Rough figures, taken from calculations and perturbed at random

Task: estimate the approximate r2SCAN result for the Mo interstitial, q = +2 in Y3Al5O12 (garnet, unpaired electrons: 2).
Answer: long-range migration barrier (in all three dimensions) 0.62 eV

Q: What does approximate HSE06 give for Cr migration by the interstitial mechanism in ZnO [P63mc] (wurtzite, charge +3, unpaired electrons: 3)?
A: The migration barrier (within the (0 0 1) plane) is 1.07 eV.

Q: What does approximate r2SCAN give for In_Sc with a neighbouring V_Sc carrying total charge -3 in Sc2O3 [Ia-3] (bixbyite)?
A: The diffusion barrier (in all three dimensions) is 2.36 eV.

Task: estimate the approximate HSE06 result for Sb_int, q = +1 in BN [P63/mmc] (hexagonal, unpaired electrons: 2).
Answer: long-range migration barrier (within the (0 0 1) plane) 0.13 eV

Q: What does approximate r2SCAN give for mobile interstitial Zr with charge +4 in SiC (3C) (remark: In r2SCAN a form with the displaced host atom further from the guest, or the host further rearranged, lies up to 0.5 eV below the lowest compact form)?
A: The activation energy for migration (in all three dimensions) is 2.73 eV.

Q: What does approximate r2SCAN give for H migration by the interstitial mechanism in Ge [Fd-3m] (diamond-cubic, charge -1)?
A: The migration enthalpy (in all three dimensions) is 0.7 eV.

Q: What does approximate HSE06 give for Cu migration by the interstitial mechanism in GaAs [F-43m] (zinc-blende, charge +1)?
A: The hopping barrier for long-range diffusion (in all three dimensions) is 0.06 eV.

Q: What does approximate r2SCAN give for Ge on Au moving with a neighbouring V_Au in fcc Au?
A: The migration energy (in all three dimensions) is 0.81 eV.